ML estimates for known or invented materials (not calculations).

ML-r2SCAN predicts that a neutral Rh vacancy in La3Rh7Ga2 (space group R-3m) (Rh-rich) has a ΔEf of 1.61 eV. ML-r2SCAN gives Sc₅Ta₃Cu₅Ir₃ intermetallic (space group No. 25) a formation energy of -0.44 eV atom⁻¹. ML-r²SCAN+rVV10 gives PbI₂ monolayer supported on Os (10-10) a work of separation without relaxation of 0.85 J/m2. ML-r²SCAN+rVV10 predicts that amorphous Mo94Ca6 oxynitride with 81% N (remark: a learned potential made the glass) has a volumetric mass density of 5.97 g/cm^3. ML-DD-RSH-CAM gives interstitial N in Ca3LaB2P3N10 (space group P-4) (remark: further charges may be stable) an ε(0/-) − Ev of 2.59 eV. ML-HSE06 with spin–orbit coupling predicts that the InₓAl₁₋ₓAs (x = 0.5625)–In₀.₂₅Ga₀.₇₅As₀.₆₈₇₅Sb₀.₃₁₂₅ heterointerface on AlAs₀.₆₈₇₅Sb₀.₃₁₂₅(001) (remark: this method failed a lab check) has a barrier height for holes going from the first layer to the second layer of -0.58 eV. ML-r2SCAN predicts that the magnesium zirconium oxide Mg₆ZrO₈ (space group No. 225) has a high-frequency dielectric constant of 3.18. ML-r2SCAN gives MnY₂Pt₂ intermetallic (space group No. 127) a ħω_p of 3.00 eV.